A fitted model's guesses for possibly hypothetical materials (not simulated directly)

At the ML-DFT (r2SCAN) level, barium gallium niobium oxide (Ba2GaNbO6) in C2/m, monoclinic (at 300 K) shows a thermal-conductivity-weighted median phonon lifetime of 7 ps.
At the ML-DFT (r2SCAN) level, Tb3Al2 intermetallic in P42/mnm, tetragonal shows an elastic stiffness C13 of 37 GPa.